Output of a DFT surrogate for real and hypothetical materials (not calculations).

## C25H31O2Ti (P1)
ML-r2SCAN+rVV10 results
bulk modulus: 11.6 GPa

## KTaO3/YSc0.5In0.5O3 on BiSc0.25In0.75O3(001)
an ML model of a dielectric-dependent hybrid + spin-orbit coupling results
remark: this method failed a lab check
electron barrier from the first layer into the second: 2.36 eV

## BiAl0.75Lu0.25O3/AgNbO3 on LSAT(001)
an ML model of a dielectric-dependent hybrid + spin-orbit coupling results
remark: this method failed a lab check
hole barrier from the first layer into the second: -0.29 eV

## CsGaSn (P-6)
ML-r2SCAN+rVV10 results
shear modulus: 13.6 GPa

## C12H9NO4 (P-1), calculated at 300 K
ML-r2SCAN results
isotopically pure lattice thermal conductivity: 1.70 W/(m K)

## Co2TaTe2 (Pbam)
ML-r2SCAN+rVV10 results
bulk modulus: 45.2 GPa

## SiGe (001) with an Er overlayer
ML-r2SCAN results
interface energy: -2.52 J/m²

## amorphous (Al2O3)0.316(HfO2)0.461(TiO2)0.118(MgO)0.105
ML-r2SCAN+rVV10 results
remark: a learned potential made the glass
density: 5.91 g/cm³

## AgAsH2InPSr2 (Pmna)
ML-r2SCAN results
predicted band gap: 1.14 eV

## NaGa(NH2)4 (P21/c)
ML-r2SCAN+rVV10 results
predicted band gap: 3.51 eV

## Ba2FeMnO5(1 1 0) slab (Ima2), from the bulk band edges
ML-HSE06 results
ionization energy: 4.17 eV

## Ba2Cu2SiZn (P63/mmc)
ML-r2SCAN results
plasma frequency: 3.41 eV

## AlK2LiP2(0 1 0) slab (Ibam)
ML-r2SCAN results
surface energy: 0.24 J/m²

## ZrNCl monolayer supported on Fe (110)
ML-r2SCAN+rVV10 with HSE06 band edges results
remark: this method failed a lab check
electron barrier: 0.07 eV

## fcc Pd, Cu at infinite dilution
ML-r2SCAN results
heat of solution from its element: -0.19 eV

## VCoSi on SiGe(110)
ML-r2SCAN with HSE06 band edges results
remark: this method failed a lab check
electron barrier: 0.66 eV

## Bi3ClO2SSe (P4/nmm), C_S
ML-HSE06 results
remark: further charges may be stable
transition level above valence band (0/-1): 0.86 eV

## Ga5Ho3O15TiZn (C2/m)
ML-r2SCAN results
remark: without LO-TO splitting
highest zone-center phonon: 788 cm⁻¹

## BaCd3Se15Si4Tl6 (Pna21)
ML-r2SCAN+rVV10 results
predicted band gap: 1.98 eV

## ScTe3(0 0 1) slab (P21/m)
ML-vdW-DF-cx results
work function: 5.34 eV

## film of a-Ti0.9Sc0.1O1.95 on WSe2 monolayer
ML-r2SCAN with hybrid band edges results
remark: a learned potential made the glass; this method failed a lab check
electron barrier: -0.27 eV

## β-Al0.5In0.5ScO3/β-Al1.25In0.25Ga0.5O3 heterojunction (substrate: β-In0.25Ga1.75O3(001))
an ML model of a dielectric-dependent hybrid + spin-orbit coupling results
remark: this method failed a lab check
hole barrier from the first layer into the second: 0.21 eV

## RuIr gate electrode on a-ZrO2
ML-r2SCAN results
remark: a learned potential made the glass
unrelaxed work of separation: 2.17 J/m²

## SrO-terminated SrTiO3 (001) (cubic perovskite type) covered by Pd (111)
ML-r2SCAN+rVV10 results
remark: this method failed a lab check
work of separation: 1.05 J/m²